Compound & Symmetry & Case & Method & Remark & Result \\
\hline
Li$_{2}$RhPt$_{4}$Sn$_{3}$ & P$\bar{4}$m2 & - & ML-r2SCAN & - & predicted bandgap energy 0.0 eV \\
CuSnO$_{2}$ & C2/m & - & ML-HSE06 & - & electronic contribution to the dielectric constant 5.2 \\
BaZnTiSe4 & P4/nbm & Zn and Ba on each other's sites, charge: 0 & ML-r2SCAN+rVV10 & - & ΔE for site exchange of a nearby atom pair 3.1 eV \\
MgZnGe$_{2}$As$_{4}$ & I$\bar{4}$ & - & ML-r2SCAN & - & G 35 GPa \\
Ba$_{8}$As$_{2}$InN & Pbcm & - & ML-r2SCAN & - & plasma frequency ω$_{p}$ 0.9 eV \\
ScGaSiO$_{5}$ & C2/m & interstitial oxygen & ML-HSE06 & further charges may be stable & transition level ε(+1/0) measured from the VBM 1.5 eV \\
junction between KTaO$_{3}$ and AgNbO$_{3}$, coherently strained to (001)-oriented NdScO$_{3}$ & - & - & an ML model of a dielectric-dependent hybrid + spin-orbit coupling & this method failed a lab check & barrier height for electrons going from KTaO$_{3}$ to AgNbO$_{3}$ -0.6 eV \\
rhombohedral Bi$_{3}$Se$_{4}$(0001)/rhombohedral InF$_{3}$(0001) Schottky contact & - & - & ML-r2SCAN+rVV10 with HSE06 band edges & this method failed a lab check & electron Schottky barrier 1.1 eV \\
Tl$_{2}$PdCl$_{6}$ & Fm$\bar{3}$m & temp. 300 K & ML-r2SCAN+rVV10 & - & isotopically pure κ$_{ph}$ 0.6 W/m·K \\
PbGe$_{2}$O$_{6}$(001) slab & C2/m & - & ML-r2SCAN+U & - & ionization potential 7.6 eV \\
Li$_{2}$Zn$_{2}$S$_{3}$ & R$\bar{3}$m & - & ML-r2SCAN+rVV10 & - & predicted bandgap energy 2.7 eV \\
K$_{4}$IrO$_{4}$ & C2/m & - & ML-r2SCAN & - & CBM effective mass 18 m0 \\
BaMo(AsO4)2 & P-3 & - & ML-r2SCAN+U & - & CBM effective mass 8 m0 \\
Sr$_{2}$Ir(010) slab & Pnma & - & ML-r2SCAN & - & E$_{vac}$ − E$_{F}$ 2.6 eV \\
Rb$_{2}$CuVO$_{4}$(110) slab & F$\bar{4}$3m & - & ML-r2SCAN+U+rVV10 & - & ionization potential 4.4 eV \\
NaZr$_{4}$Ga$_{2}$N$_{2}$ & P3m1 & neutral vacant gallium site, at the Ga-rich extreme & ML-r2SCAN & - & E$_{form}$ 2.3 eV \\